# Values estimated by a neural network for materials that may not exist (not simulated directly)

With ML-r²SCAN, we obtain for Cs4SrNbInSe7 in R-3, No. 148 an E_g (r2SCAN, no SOC) of 1.54 eV.
Calculations on C10Na8N2O2P2Sn in P-1 with ML-r²SCAN yield an E_g (r2SCAN, no SOC) of 1.93 eV.
Calculations on Hg2Ta2O7 pyrochlore with ML-r²SCAN yield an E_g (r2SCAN, no SOC) of 1.02 eV.
Calculations on Na2AsSeN2 in C2/m with ML-r²SCAN yield an E_g (r2SCAN, no SOC) of 1.78 eV.
Calculations on C3H7N3O3Se in Imm2, No. 44 with ML-r²SCAN yield an E_g (r2SCAN, no SOC) of 3.83 eV.
Calculations on NaSrRhH6 in F-43m with ML-r²SCAN yield an E_g (r2SCAN, no SOC) of 3.43 eV.
Calculations on Rb2GeW3O12 in C2, No. 5 with ML-r²SCAN yield an E_g (r2SCAN, no SOC) of 3.31 eV.
Calculations on C2H7ClN4Ge in P2_1/c, No. 14 with ML-r²SCAN yield an E_g (r2SCAN, no SOC) of 4.84 eV.